Approximate values from a learned model for known or invented materials:

[ML-r²SCAN0] Ba3SnO5 (I4/mcm) (remark: without LO-TO splitting): ω_max(Γ) = 729 cm⁻¹
[ML-r²SCAN with HSE06 band edges] Ni3Si on InAlAs2(001) (remark: this method failed a lab check): Ec − EF at the interface = 0.62 eV
[ML-r2SCAN meta-GGA] Ag2BeSiO4 (C2221), neutral Ag vacancy (V_Ag), Ag-rich: E_form = 0.74 eV
[ML-r2SCAN meta-GGA] Ti5NbBi2 (P63): ΔEf = -0.14 eV/atom
[ML-r2SCAN meta-GGA] TiMnGe3O10 (10-11) (R3): ionization energy = 7.58 eV
[ML-r²SCAN+U] MnPaNpO6 (C2/c): CBM effective mass = 12.4 m0
[ML-r2SCAN meta-GGA] amorphous Zn58P25Nb17 oxide (remark: a learned potential made the glass): static relative permittivity εr = 11.7
[ML-r²SCAN with HSE06 band edges] Ga2S3 (Cc), Cr on Ga's site (remark: further charges may be stable): charge-state transition level (0/-) referenced to the VBM = 1.62 eV
[an ML model of a dielectric-dependent hybrid with spin–orbit coupling] BaZr0.75Sn0.25O3/PbSnO3 interface (substrate: LaInO3(001)) (remark: this method failed a lab check): barrier height for electrons going from the first layer to the second layer = -1.94 eV
[ML-r²SCAN+rVV10 with HSE06 band edges] cubic LiF(100)/cubic HoN(100) interface (remark: 4f levels left out): barrier height for holes going from the film to the substrate = -5.98 eV
[ML-r2SCAN meta-GGA] LuPtNb (P21212): incompressibility = 150 GPa
[ML-HSE06 hybrid DFT] Mg2Al2O5 (Amm2): predicted VBM–CBM gap = 5.45 eV